ML-r2SCAN+rVV10 gives monolayer MoTe2 on NiTe2 an unrelaxed interfacial cleavage energy of 0.31 J m-2.
ML-r2SCAN+rVV10 gives single-layer MoSe₂ on a Nb(110) electrode an unrelaxed interfacial cleavage energy of 1.70 J m-2.
ML-r2SCAN+rVV10 gives single-layer h-BN on an As(01-12) electrode an unrelaxed interfacial cleavage energy of 0.29 J m-2.
ML-r2SCAN+rVV10 gives single-layer MoSi₂N₄ on an Os(0001) electrode an unrelaxed interfacial cleavage energy of 0.45 J m-2.
ML-r2SCAN+rVV10 gives single-layer MoSSe (S side down) on a ZrSiS electrode an unrelaxed interfacial cleavage energy of 0.31 J m-2.
ML-r2SCAN+rVV10 gives single-layer SnO on a Zn(0001) electrode an unrelaxed interfacial cleavage energy of 0.40 J m-2.
ML-r2SCAN+rVV10 gives single-layer GaS on a Pb(110) electrode an unrelaxed interfacial cleavage energy of 0.28 J m-2.
ML-r2SCAN+rVV10 predicts that monolayer WS2 on Ta(110) has an unrelaxed interfacial cleavage energy of 1.81 J m-2.
ML-r2SCAN+rVV10 gives single-layer InSe on a Pt(111) electrode an unrelaxed interfacial cleavage energy of 0.88 J m-2.
ML-r2SCAN+rVV10 gives single-layer ZrNCl on a ZrSiSe electrode an unrelaxed interfacial cleavage energy of 0.23 J m-2.
ML-r2SCAN+rVV10 predicts that single-layer α-In₂Se₃ (tetrahedral In down) on a Bi(01-12) electrode has an unrelaxed interfacial cleavage energy of 0.28 J m-2.
ML-r2SCAN+rVV10 predicts that single-layer GeS on a Pt(100) electrode has an unrelaxed interfacial cleavage energy of 3.13 J m-2.